ML-r2SCAN predicts that SrLuAl3PtO9 (space group C222) (at T = 300 K) has a tunnelling percent of conductivity of 16.3. ML-r2SCAN+rVV10 gives manganese distannide (space group Cmcm) a net magnetic moment of 0.000 μB per atom. ML-r2SCAN gives Cs5NbO5 (space group Pna21) a volume of 26.4 Å³ per atom. ML-r2SCAN predicts that Zr2RhPt (space group Pmn2_1) has an elastic constant (C11) of 221 GPa. ML-HSE06 + SOC predicts that MgS0.875Te0.125/Al0.8125Ga0.1875As0.125Sb0.875, coherently strained to (110)-oriented Si0.0625Ge0.9375 has a predicted second layer's gap of 0.69 eV. ML-r2SCAN+rVV10 gives C2H12GaSb2O11P3 (space group Cc) a predicted least direct gap slope with log volume of 1.25 eV. ML-r2SCAN+rVV10, against HSE06's band edges predicts that germanium on the selenium site in indium monoselenide (space group P6_3/mmc) has a defect's deepest level, from the nearer band edge of 0.50 eV. ML-r2SCAN+rVV10 gives glassy Si-Na-Ga-Nb-O (cation ratio Si:Na:Ga:Nb = 42:29:16:13) (remark: a learned potential made the glass) a mean bond length of 1.983 Å. ML-r2SCAN gives CuAgZn2 (space group P4/mmm) a resistivity times mean free path of 8.1 ×10⁻¹⁶ Ω m². ML-r2SCAN predicts that Hf3NSe (space group Cmcm) has a rms Fermi velocity of 4.51 ×10⁵ m/s. ML-r2SCAN gives Co2NiGa (space group Fm-3m) a states at Fermi level of 0.72 per eV per atom. ML-r2SCAN gives HfNiIrIn (space group F-43m) a widest phonon gap of 7 cm-1. ML-r2SCAN predicts that Mn4Fe5CoAgAs2Rh (space group P3m1) has a resistivity times mean free path along worst axis of 33.6 ×10⁻¹⁶ Ω m². ML-HSE06 gives Rb2Ba5In4As4P4 (space group P-1) a predicted least direct gap with spin-orbit coupling of 1.22 eV. ML-r2SCAN gives RaCa(SbO3)F (space group Cm) a highest polar longitudinal frequency of 709 cm-1. ML-r2SCAN gives CaLaPtGa (space group P4/mmm) a mean interband ε2 from 800 to 2500 nm of 33.8. ML-r2SCAN+rVV10 gives MoIn5S8 (space group F-43m) a net magnetic moment of 0.001 μB per atom. ML-r2SCAN + SOC gives Cu(AsF6)Br (space group P1) a valence spin splitting of 8.00 meV. ML-r2SCAN gives Sc4Ni2RuSn (space group R-3m) a width of hyperbolic range of 0.000 eV. ML-r2SCAN+rVV10 gives MnTaS4 (space group P2/m) a lowest plasma frequency of 1.02 eV. ML-r2SCAN + SOC gives C16H18BrN3O (space group P-1) a r2SCAN gap with the coupling of 2.98 eV. ML-r2SCAN+U and HSE06 predicts that Rb5Sb3O6 (space group I-42d) has a largest clamped film e31f of 0.067 C/m². ML-r2SCAN gives Tb2TaCo9Ir3Ru9 (space group Amm2) a resistivity times mean free path along worst axis of 26.3 ×10⁻¹⁶ Ω m². ML-r2SCAN predicts that Hf2ZrSiO8 (space group I-42m) has a hole polaron binding of 319 meV.